# Properties predicted by machine learning (not calculations)

| formula | symmetry | system | functional | remark | result |
|---|---|---|---|---|---|
| TlPS2 | R-3 | (10-11) surface | ML-r²SCAN | - | IP 5.45 eV |
| Y6HfS5 | C2/m | - | ML-r²SCAN | - | K0 91 GPa |
| CuCr3(AsO4)4 | Pm | - | ML-r2SCAN+U | - | predicted bandgap 0.33 eV |
| junction between Ga0.25In0.75As and Al0.4375In0.5625As, strained to InAs (001) | - | - | ML-HSE06 with spin–orbit coupling | this method failed a lab check | CBO (In0.5625Al0.4375As − In0.75Ga0.25As) 0.54 eV |
| junction between In0.125Al0.1875Ga0.6875P and AlP0.8125As0.1875, strained to GaP (001) | - | - | ML-HSE06 with spin–orbit coupling | this method failed a lab check | CBO (AlAs0.1875P0.8125 − In0.125Al0.1875Ga0.6875P) -0.46 eV |
| P21/m TaSe3(10-1) on P42/mnm TiO2(100) | - | - | ML-r2SCAN+rVV10 with HSE06 band edges | this method failed a lab check | electron barrier height 0.62 eV |
| amorphous Al0.9Nd0.1O0.91N0.39 on 4H-SiC | - | - | ML-r2SCAN with hybrid band edges | a learned potential made the glass; this method failed a lab check; 4f levels left out | CBO (Al0.9Nd0.1O0.91N0.39 − 4H-SiC) 0.65 eV |
| PtGe2 deposited on F-terminated diamond(100) | - | - | ML-r²SCAN | - | interfacial energy per unit area (γ_int) -3.17 J/m² |
| non-crystalline As44Sb14Te25Se17 | - | - | an ML model of a learned potential | - | mass density (ρ) 5.14 g/cm^3 |
| largely disordered PtTi–Al2O3 interface | - | - | ML-r²SCAN | a learned potential made the glass | unrelaxed work of adhesion 3.52 J/m² |
| BaCaAg2P2 | Pnma | - | ML-r²SCAN | - | ε_inf 11.9 |
| RbBiIn4S8 | R3m | - | ML-r2SCAN+rVV10 | - | effective mass (holes) 1.41 m_e |
| AgBr2Cl5 | P1 | - | ML-HSE06 | - | predicted bandgap 2.35 eV |
| PtTi7O16 | P63cm | - | ML-HSE06 | - | predicted bandgap 3.22 eV |
| a-Ni65Fe35 | - | - | ML-r²SCAN | a learned potential made the glass; the modulus is about 15% above a fully relaxed glass's | E-modulus 137 GPa |
| Ti4TaRh5 | P4/mmm | - | ML-PBEsol | - | K0 221 GPa |
| AgGaTe2 (silver gallium telluride) | P21/c | neutral vacant tellurium site (Va_Te), Te-rich | ML-r2SCAN+rVV10 | - | formation enthalpy 1.85 eV |
| Ca2ScU2Cr2SbO12 | P1 | - | ML-r2SCAN+U and HSE06 | - | ε_inf 4.87 |
| WNb–Al2O3 interface | - | - | ML-r²SCAN | a learned potential made the glass | unrelaxed work of adhesion 2.72 J/m² |
| C2/m NbAs2(001) on F-43m SiC(100) | - | - | ML-r2SCAN+rVV10 with HSE06 band edges | this method failed a lab check | electron barrier height 0.54 eV |
| Y3GaS6 | Cmc21 | chromium replacing yttrium (Cr_Y) | ML-r2SCAN with HSE06 band edges | further charges may be stable | ε(+/0) − Ev 0.72 eV |
| P-4m2 Si3Ge(110) [diamond structure (100)] on I4/mmm Ca4Sb2O(001) | - | - | ML-r2SCAN+rVV10 | this method failed a lab check | work of separation (WoS) 0.93 J/m² |
| non-crystalline Ta32Ge21Si18Sb29 | - | - | ML-r2SCAN with HSE06's shift | a learned potential made the glass; this method failed a lab check | predicted Tauc gap energy ET 1.72 eV |
| LiZn2O3 | P-1 | - | ML-r2SCAN+U | - | ΔHf -1.57 eV per atom |